Machine-learning estimates, not calculations

Compound & Theory & Remark & W_sep [J/m2] \\
\hline
rubidium auride oxide (100)/strontium metaantimonate (10-12) junction & surrogate r2SCAN+rVV10 & - & 1.19 \\
C2/m NbSb2(20-1) on P213 CoSi(110) & surrogate r2SCAN+rVV10 & - & 1.67 \\
boron(11-20)/magnesium tungstate (110) junction & surrogate r2SCAN+rVV10 & - & 2.48 \\
potassium tantalate (100)/sodium azide (11-20) junction & surrogate r2SCAN+rVV10 & - & 0.29 \\
trititanium aluminide (0001)/calcium carbonate (10-11) junction & surrogate r2SCAN+rVV10 & this method failed a lab check: work of separation & 0.85 \\
P-3m1 Ti2O(0001) on P63/mmc Tm(0001) & surrogate r2SCAN+rVV10 & - & 3.6 \\
ScPt(110)/nickel(110) junction & surrogate r2SCAN+rVV10 & - & 3.55 \\
barium stannate (100)/indium antimonide (100) junction & surrogate r2SCAN+rVV10 & - & 1.14 \\